NiNa4GeC12 (P4/mmm) / ML-HSE / static dielectric constant: 9
amorphous As45S55 / ML-r2SCAN+D3 (remark: a learned potential made the glass) / formation energy: 0.0 eV/atom
Ta3TiSr4O12 (P4/mmm) / ML-r²SCAN / estimated band gap: 0.0 eV
Ge/InP on In0.5Al0.5As(001) / ML-HSE06+SOC (remark: this method failed a lab check) / hole barrier from the first layer into the second: 1.0 eV
Y2Cr6Fe (C2/m) / ML-r²SCAN / plasma frequency: 1.7 eV
BaHCl(101) deposited on cubic GeTe(100) / ML-r2SCAN+rVV10 with HSE06 band edges / valence offset (film less substrate): -2.8 eV
Hf15PbO32 (R-3) / ML-r²SCAN / electronic permittivity by r2SCAN: 4.7
ordered EuCu2Te1.5Se1.5 (P-3m1) / ML-HSE / estimated band gap: 0.0 eV
Zr3Al3C5(0001)/Sm(0001) / ML-r2SCAN+rVV10 (remark: this method failed a lab check) / work of separation: 2.5 J/m²
Tl3AcEr2S6 (C2/m) / ML-r2SCAN+rVV10 / mean electron effective mass: 1.0 electron masses
GaCuY(20-21) surface (P6_3/mmc) / ML-r²SCAN / surface energy: 1.3 J/m²
RhZrP (Pnma) / ML-r²SCAN (remark: without LO-TO splitting) / highest zone-center phonon frequency: 372 cm⁻¹
Ce3N5F9 (P4/nmm) / ML-HSE / estimated band gap: 0.0 eV
ReCs2N3 (Cc) / ML-r²SCAN / electronic permittivity by r2SCAN: 4.3
Bi(0001) coating on VC(110) (rock salt type) / ML-r2SCAN+rVV10 (remark: this method failed a lab check) / work of separation: 1.5 J/m²
Ce3PuV4Cl24 (Pm) / ML-r2SCAN+U+rVV10 / bulk modulus: 21 GPa
Ag2BaGeS4(100) surface (I-42m) / ML-r²SCAN / ionization potential: 5.4 eV
NbPrClO2F4 (P-1) / ML-HSE (remark: 4f levels left out) / estimated band gap: 3.5 eV
LiBe2GaSe4 (I-42m), (101) surface, from the bulk band edges / ML-HSE / ionization potential: 6.3 eV
InGeSe3 (Imma) / ML-r²SCAN (remark: without LO-TO splitting) / highest zone-center phonon frequency: 276 cm⁻¹
ordered Ba0.6Sr0.4Co8P4 (I-4m2) / ML-GGA-PBEsol / resistivity at 300 K: 105 μΩ cm
SiTeSe (Fdd2) / ML-r2SCAN and r2SCAN+rVV10 / static dielectric constant: 8
GaSb(110)/Cs2HgO2(001), lattice match 2 / ML-r2SCAN+rVV10 (remark: this method failed a lab check) / work of separation: 0.2 J/m²
PbRbAs (P6_3mc) / ML-r2SCAN+rVV10 / mean lattice thermal conductivity with one isotope of each element at 300 K by the Boltzmann equation in r2SCAN: 1.7 W/(m K)